# Values estimated by a neural network for real and hypothetical materials

Cd1 Ge3 Mg3 Se12 Zn2 (space group P-1) / ML-r2SCAN and r2SCAN+rVV10 / ε_ion: 3.3
Cl1 Fe4 La3 (space group I4/mcm) / ML-DFT (r2SCAN) / elastic anisotropy (universal index): 0.3